compound  symmetry  system  method  remark  result
Ba2Ti3SnO9  Pm  -  ML-DFT (r2SCAN)  -  estimated least direct gap 2.00 eV
As$_4$Mn$_2$ScV  P2/m  -  ML-DFT (r2SCAN)  -  volume 18.1 Å³/atom
MgO$_3$Zn$_2$  Cmc2$_1$  T = 300 K  ML-DFT (r2SCAN)  -  lattice thermal diffusivity 9.8 mm²/s
In$_2$S$_4$Sn  Pnma  -  ML-r2SCAN+rVV10  -  vibrational free energy (50 K) 31.5 meV/atom
interface between W(110) and Li$_2$SiO$_3$(100)  -  -  ML-r2SCAN+rVV10  this method failed a lab check  work of adhesion (at most twice the metal's surface energy) 0.73 J/m²
BI$_6$KLiMn  P$\bar{1}$  -  ML-hybrid DFT (HSE06)  -  estimated least direct gap with spin-orbit coupling 3.21 eV
LiNbO$_3$  R$\bar{3}$  T = 300 K  ML-DFT (r2SCAN)  -  tunnelling percent of conductivity 20.1
Bi$_4$Ca$_2$In$_2$Sr  C2/m  -  ML-r2SCAN+rVV10  -  cohesive energy 3.06 eV/atom
Mg$_3$RuSr  P2$_1$/m  -  ML-DFT (r2SCAN)  -  states at the Fermi level 0.523 per eV per atom
CoMn$_2$PtSn$_8$  I422  -  ML-DFT (r2SCAN)  -  elastic constant (C33) 134 GPa
AlAsC$_2$  P3m1  -  ML-DFT (r2SCAN)  -  electron polaron binding 28 meV
CaO$_9$P$_2$V$_2$  Pnma  -  ML-r2SCAN+U  -  largest atomic moment 1.63 μB